Estimates for ideal, clean interfaces

trigonal nickel ditelluride (0001) with a hexagonal lanthanum (0001) overlayer | estimated r2SCAN+rVV10 | work of separation 2.4 J/m²
hexagonal ruthenium (0001) with a rhombohedral nickel carbide (10-14) overlayer | estimated r2SCAN+rVV10 | work of separation 4.4 J/m²
P6/mmm NbAu2(10-10) on R-3m RbTbS2(10-14) | estimated r2SCAN+rVV10 (remark: this method failed a lab check: work of separation) | work of separation 2 J/m²
cubic magnesium sulfide (100) with a hexagonal LaCu2 (10-11) overlayer | estimated r2SCAN+rVV10 (remark: this method failed a lab check: work of separation) | work of separation 0.9 J/m²
rhombohedral barium hexafluorostannate (11-20) with a trigonal nickel ditelluride (0001) overlayer | estimated r2SCAN+rVV10 (remark: this method failed a lab check: work of separation) | work of separation 0.3 J/m²
monoclinic zirconia (111) with an orthorhombic zinc monoantimonide (010) overlayer | estimated r2SCAN+rVV10 | work of separation 0.6 J/m²
rock-salt nickel oxide (100) with a hexagonal vanadium aluminum carbide (0001) overlayer | estimated r2SCAN+rVV10 (remark: this method failed a lab check: work of separation) | work of separation 1.6 J/m²
gold (001)/indium oxide (01−12) (corundum type) interface | estimated r2SCAN+rVV10 (remark: this method failed a lab check: a work of adhesion's change between two substrates) | work of separation 1.3 J/m²
orthorhombic YGe3 (021) with a cubic FeCo (110) overlayer | estimated r2SCAN+rVV10 | work of separation 3 J/m²
palladium (001)/zircon-type scandium phosphate (100) interface | estimated r2SCAN+rVV10 (remark: this method failed a lab check: a work of adhesion's change between two substrates) | work of separation 0.8 J/m²
hcp erbium (0001) with a cubic ScPt3 (111) overlayer | estimated r2SCAN+rVV10 | work of separation 4.2 J/m²
D03 LaMg3 (110) with a tetragonal Nb5Te4 (100) overlayer | estimated r2SCAN+rVV10 | work of separation 0.9 J/m²
L12 NbIr3 (100) with a delafossite PtCoO2 (01-12) overlayer | estimated r2SCAN+rVV10 | work of separation 3.7 J/m²
MAX-phase Zr2InN (0001) with a β′-NbRu (110) overlayer | estimated r2SCAN+rVV10 | work of separation 4.5 J/m²
R-3m KErTe2(10-14) on Pm-3m RbCaF3(110) | estimated r2SCAN+rVV10 | work of separation 0.7 J/m²
rhombohedral sodium lutetium sulfide (10-14) with a cubic Ba3SnO (100) overlayer | estimated r2SCAN+rVV10 (remark: this method failed a lab check: work of separation) | work of separation 1.1 J/m²